La$_{2}$Mn$_{2}$Ga$_{2}$Ge$_{5}$Pt$_{5}$ (R3m)
functional: ML-r²SCAN
ħω_p: 3.2 eV

Re$_{2}$GaAs (P4/mmm)
functional: ML-r²SCAN
ħω_p: 6.2 eV

La$_{3}$Pt$_{4}$Ag$_{2}$ (C2/m)
functional: ML-r²SCAN
ħω_p: 3.3 eV

Y$_{3}$Mg$_{3}$AgZn$_{2}$ (P$\bar{6}$2m)
functional: ML-r²SCAN
ħω_p: 3.6 eV

YNiSi (I4$_{1}$md)
functional: ML-r²SCAN
ħω_p: 3.8 eV

Li$_{2}$Zr$_{8}$Hg$_{2}$Bi$_{2}$Te$_{5}$ (P3m1)
functional: ML-r²SCAN
ħω_p: 1.7 eV

TbCoSi$_{3}$ (I4mm)
functional: ML-r²SCAN
ħω_p: 4.0 eV

ZrVPt$_{8}$ (Immm)
functional: ML-r²SCAN
ħω_p: 3.6 eV